At the ML-r2SCAN meta-GGA level, melt-quenched amorphous In0.43Sn0.36Zn0.21Ox (remark: a learned potential made the glass) shows a static dielectric constant of 15.4.